Estimated by a model fitted to DFT

polar orthorhombic HfO2, B on Hf's site next to interstitial Co / ML-HSE06 / charge-conserving binding energy for B_Hf(-3) + Co_i(-1) → B_Hf–Co_i(-4) 1.36 eV
4H-SiC, F on C's site next to interstitial Co / ML-predicted HSE06 (remark: shallow levels aren't counted) / position of the +3/+2 level above the VBM 0.18 eV
wurtzite GaN, C on Ga's site next to P on Ga's site / ML-HSE06 / neutral complex dissociation energy 1.58 eV
LaAlO3, Co interstitial in the 0 charge state, rhombohedral / surrogate r2SCAN / migration energy 1.33 eV
BAs in F-43m, Re on interstitial sites carrying total charge +2, zinc-blende / estimated r2SCAN / migration energy 2.21 eV
α-Al2O3, Si_O-Sr_Al complex / estimated HSE06 / binding energy (positive if they attract) (Si_O(-2) + Sr_Al(-1) → Si_O–Sr_Al(-3)) -0.25 eV
litharge-type SnO, O on the Sn site beside Mg replacing a Sn atom / ML-estimated HSE06 / fixed-charge binding energy (q = 0) 0.46 eV
hexagonal La2O3, Na atom occupying a La site beside a Mo atom occupying a La site / ML-predicted HSE06 / binding energy of the complex formed via Mo_La(+2) + Na_La(-2) → Mo_La–Na_La(0) 0.73 eV
HfZrO4 in Pc, La-on-Hf substitution next to a single Te atom replacing O, an ordered alloy / ML-predicted HSE06 / binding energy associated with La_Hf(-1) + Te_O(+4) → La_Hf–Te_O(+3) 1.23 eV
rutile GeO2 in P42/mnm, N on O's site next to interstitial Mn / ML-estimated HSE06 (remark: shallow levels aren't counted) / transition level above valence band (+1/0) 2.99 eV
diamond cubic Si, O at a site normally held by Si immediately neighbouring Cr at an interstitial site / surrogate HSE06 / binding energy associated with O_Si(0) + Cr_i(+1) → O_Si–Cr_i(+1) 1.35 eV
crystalline InGaZnO4, with Ga and Zn ordered in rows, Ba_Ga-Zr_Ga pair / surrogate HSE06 / fixed-charge binding energy for Ba_Ga(+1) + Zr_Ga(+1) → Ba_Ga–Zr_Ga(+2) 0.01 eV
bulk 2H-MoS2, Mg on the Mo site beside substitutional C on the S sublattice / ML-estimated HSE06 / binding energy for C_S(-1) + Mg_Mo(-2) → C_S–Mg_Mo(-3) -0.12 eV
rutile SnO2, N(i) in the -3 charge state / ML-predicted r2SCAN / migration barrier 1.39 eV
Cu in Fm-3m, F_Cu bound to a nearest-neighbour Cu vacancy, fcc / surrogate r2SCAN / activation energy for migration 0.67 eV
β-Si3N4, substitutional Cd on the Si site paired with a single Zr atom replacing Si at nearest-neighbour distance / ML-estimated HSE06 / binding energy with pair and constituents neutral 0.36 eV
wurtzite AlN, Ge on Al's site next to K on Al's site / ML-estimated HSE06 (remark: shallow levels aren't counted) / +1/0 transition level relative to the CBM (downward) 4.39 eV
CuAu-I ordered InGaAs2 in P-4m2, complex of a single Fe interstitial and F on the As sublattice at nearest-neighbour separation, an ordered alloy / estimated HSE06 / binding energy (positive if they attract) (Fermi level at mid-gap) 0.17 eV
bixbyite In2O3, Si_In substitutional defect in the first coordination shell of Ca substituting for In / estimated HSE06 (remark: shallow levels aren't counted) / +2/+1 thermodynamic level below the CBM 2.24 eV
bcc Mo, Mo-site Sr with an adjacent Mo vacancy / ML-estimated r2SCAN / diffusion barrier 1.8 eV
hafnon (HfSiO4), Zr on Hf's site next to interstitial H / estimated HSE06 / pair binding energy (Zr_Hf(-1) + H_i(-1) → Zr_Hf–H_i(-2)) -0.16 eV
CaF2 in Fm-3m, Ca-site Cu with an adjacent Ca vacancy with charge -3, fluorite-type / ML-estimated r2SCAN / migration barrier 1.71 eV
rock-salt MgO, +5 state of interstitially diffusing As / estimated r2SCAN / migration barrier 3.17 eV
TaC in Fm-3m, Au migration by the vacancy mechanism, rock-salt, on C's site, paired with a vacancy of C / ML-estimated r2SCAN / migration barrier 3.9 eV